ML-r2SCAN predicts that the neutral Vac_V defect in VInSr2O6 (No. 12) (vanadium chemical potential at its upper limit) has a formation energy of 13.82 eV.

ML-r2SCAN predicts that a neutral V vacancy in V21Se8 (I4/m) (V-rich) has a formation energy of 0.27 eV.

ML-r2SCAN predicts that a neutral Be vacancy in Be2PO3N (P21/m) (Be-rich) has a formation energy of 7.74 eV.

ML-r2SCAN gives a neutral Sc vacancy in Sc6MoO12 (R-3) (Sc-rich) a formation energy of 12.89 eV.

ML-r2SCAN predicts that the neutral V_Mg defect in Rh5PtMg2B2 (No. 127) (magnesium chemical potential at its upper limit) has a formation energy of 3.39 eV.

ML-r2SCAN+U gives a neutral Ni vacancy in Ho7MnInNi7O24 (P21) (Ni-rich) a formation energy of 3.95 eV.

ML-r2SCAN+U gives a neutral O vacancy in As3Cr2O8 (C2) (O-rich) a formation energy of 3.28 eV.

ML-r2SCAN predicts that a neutral Al vacancy in Al7GaO12 (C2/c) (Al-rich) has a formation energy of 12.86 eV.

ML-r2SCAN gives the neutral V_Re defect in Pt8Re2Co3FeCe (No. 28) (rhenium chemical potential at its upper limit) a formation energy of 1.04 eV.

ML-r2SCAN+rVV10 predicts that a neutral Te vacancy in Ba7AgGa5Te15 (P31c) (Te-rich) has a formation energy of 1.55 eV.

ML-r2SCAN gives the neutral V_F defect in ScCuBaF7 (No. 15) (fluorine chemical potential at its upper limit) a formation energy of 3.98 eV.

ML-r2SCAN+U predicts that the neutral V_O defect in MnCs2O3 (No. 63) (oxygen chemical potential at its upper limit) has a formation energy of 3.28 eV.

ML-r2SCAN+rVV10 predicts that the neutral V_S defect in Mg2Na4S5 (No. 2) (sulfur chemical potential at its upper limit) has a formation energy of 0.95 eV.

ML-r2SCAN predicts that the neutral V_Ir defect in half-Heusler SnIrTa (iridium chemical potential at its upper limit) has a formation energy of 5.17 eV.

ML-r2SCAN gives a neutral N vacancy in Zr15WO6N18 (R3) (N-rich) a formation energy of 2.11 eV.

ML-r2SCAN predicts that the neutral V_Mg defect in PtMg6 (No. 63) (magnesium chemical potential at its upper limit) has a formation energy of 0.94 eV.